ML estimates for real and hypothetical materials:

With ML-DFT (r2SCAN), we obtain for Bi1 Ga2 Pd9 (#123) a mean imaginary part of the interband dielectric function from 800 to 2500 nm of 39.9.

With ML-DFT (r2SCAN), we obtain for Ba2 Zn17 (#166) a mean imaginary part of the interband dielectric function from 800 to 2500 nm of 60.5.